# Surrogate-model predictions for materials that may not exist

1. amorphous SiO2/HfO2 with a mixed-oxide dipole layer (75% C, 25% Ho): ML-DFT (r2SCAN) (remark: a learned potential made the glass; this method failed a lab check; the HfO2 is largely crystalline) threshold shift -0.487 V
2. C6H8CoO4 (10-1) surface in P2/c, No. 13: ML-DFT (r2SCAN) ionization energy 4.59 eV
3. C14H18Cl2N2Pt in P21/c, O on Cl's site: ML-r²SCAN+rVV10 with HSE06 band edges (remark: further charges may be stable) transition level above valence band (+1/0) 0.23 eV
4. N6O3Zr8 in R-3m, No. 166: ML-DFT (r2SCAN) shear modulus 86 GPa
5. cubic F6K2NaY, migration of the sodium vacancy, ion charge: 1, path: the easiest: ML-r²SCAN on a learned potential's paths migration barrier 0.90 eV
6. O9Ti4Zn in P-1, No. 2: ML-hybrid DFT (HSE06) energy of formation -2.94 eV/atom
7. YV10Ga2 in Fmmm: ML-DFT (r2SCAN) phonon-limited resistivity at 300 K 123 μΩ cm
8. body-centered cubic Ta, dilute solid solution of gallium: ML-DFT (r2SCAN) heat of solution from its element -0.40 eV